# Learned estimates of DFT results for real and hypothetical materials (not first-principles results)

## Co2 Hf1 [No. 180]
ML-DFT (r2SCAN) results
mean linear thermal expansion at 300 K: 9.5 ppm/K

## N4 Si1 Zr2 [No. 194]
ML-r2SCAN, quasi-harmonic to first order results
mean linear thermal expansion at 300 K by r2SCAN: 5.5 10⁻⁶/K

## Al1 Na1 S1 Se1 [No. 9]
ML-r2SCAN, quasi-harmonic to first order results
mean linear thermal expansion at 300 K by r2SCAN: 15.3 10⁻⁶/K

## InSBr (indium sulfide bromide) [No. 59]
ML-r2SCAN+rVV10, quasi-harmonic to first order results
mean linear thermal expansion at 300 K by r2SCAN: 17.6 10⁻⁶/K

## FeGa4Sc3 [Im-3m]
ML-r2SCAN, quasi-harmonic to first order results
mean linear thermal expansion at 300 K by r2SCAN: 14.4 10⁻⁶/K

## N2 Sn1 [No. 205]
ML-r2SCAN, quasi-harmonic to first order results
mean linear thermal expansion at 300 K by r2SCAN: 4.8 10⁻⁶/K

## Fe5IrSi2 [R3m]
ML-r2SCAN, quasi-harmonic to first order results
mean linear thermal expansion at 300 K by r2SCAN: 10.9 10⁻⁶/K

## NaSrLiV4O12 [P21/c]
ML-DFT (r2SCAN) results
mean linear thermal expansion at 300 K: 14.5 ppm/K

## Rb2MgNp3O12 [R-3m]
ML-DFT (r2SCAN) results
mean linear thermal expansion at 300 K: 11.6 ppm/K

## Al5 Au1 S8 [No. 216]
ML-r2SCAN, quasi-harmonic to first order results
mean linear thermal expansion at 300 K by r2SCAN: 9.9 10⁻⁶/K

## Ga7 Ge1 Sc6 Tc16 [No. 225]
ML-r2SCAN, quasi-harmonic to first order results
mean linear thermal expansion at 300 K by r2SCAN: 7.9 10⁻⁶/K

## F13 P1 Si2 Zn1 [No. 2]
ML-r2SCAN, quasi-harmonic to first order results
mean linear thermal expansion at 300 K by r2SCAN: 27.2 10⁻⁶/K